Approximate values from a learned model for known or invented materials (not simulated directly):

Formula	Symmetry	System	Method	Remark	Result
Sc3FeGaS7	P6_3	-	ML-r²SCAN	-	hole mass 4.5 m_e
NbU2	Immm	neutral Nb vacancy, Nb-rich	ML-r²SCAN	-	defect formation energy 2.36 eV
gallium(III) antimonide	F-43m	Sb vacancy	ML-DD-RSH-CAM	further charges may be stable	transition level above valence band (0/-1) 0.46 eV
MgFeSbO6	P312	-	ML-r²SCAN+U	without LO-TO splitting	top optical phonon 701 cm-1